Estimates for ideal, clean interfaces

- Fd-3m Ge(110) on Pm-3m BaZrO3(100): surrogate r2SCAN+rVV10 interface separation energy 0.73 J/m2
- Fm-3m NiSi2(111) on Fm-3m Rh(100): surrogate r2SCAN+rVV10 interface separation energy 4.76 J/m2